These calculated values have been blurred a little, so none is exact

{"compound": "4H-SiC", "system": "Ga occupying one Si site immediately neighbouring the F interstitial", "method": "approximate HSE06", "binding energy (positive if they attract) (Ga_Si(-1) + F_i(+1) → Ga_Si–F_i(0)) [eV]": 0.08}
{"compound": "α-quartz SiO2", "system": "germanium replacing a silicon atom next to an extra, interstitial sodium atom", "method": "approximate HSE06", "binding energy with pair and constituents neutral [eV]": 1.89}
{"compound": "c-Si", "system": "In on the Si sublattice immediately neighbouring In on the Si sublattice", "method": "approximate HSE06", "binding energy (positive if they attract) (between neutral defects) [eV]": 1.16}
{"compound": "rock-salt MgO", "system": "Sc on Mg's site next to a vacancy of O", "method": "approximate HSE06", "binding energy (positive if they attract) (Sc_Mg(0) + v_O(0) → Sc_Mg–v_O(0)) [eV]": 0.99}